Estimates for ideal, clean interfaces

Fd-3m ZrW2(111) on P21/c MoO2(100) by ML-predicted r²SCAN+rVV10 -> ideal work of separation 3.61 J/m²
film of Bi₂GeO₅(100) on magnesium indium sulfide (100) by ML-predicted r²SCAN+rVV10 -> ideal work of separation 1.06 J/m²
Tl(0001) on WO2(100) (tugarinovite structure) by ML-predicted r²SCAN+rVV10 (remark: this method has passed no lab check, and failed one on pairs that react) -> ideal work of separation 0.8 J/m²
scandium(0001)/nickel monosilicide (111) by ML-predicted r²SCAN+rVV10 (remark: this method has passed no lab check, and failed one on pairs that react) -> ideal work of separation 4 J/m²
film of titanium(0001) on ZrMo₂(110) by ML-predicted r²SCAN+rVV10 -> ideal work of separation 4.7 J/m²
film of titanium(10-10) on titanium disilicide (010) [Fddd] by ML-predicted r²SCAN+rVV10 -> ideal work of separation 4.55 J/m²
I4/mcm Hf2Si(211) on Fm-3m HfC(100) by ML-predicted r²SCAN+rVV10 -> ideal work of separation 2.6 J/m²
film of Zr₃AlN(001) on SrGa₂Te₄(010) by ML-predicted r²SCAN+rVV10 (remark: this method failed a lab check: work of separation) -> ideal work of separation 1.49 J/m²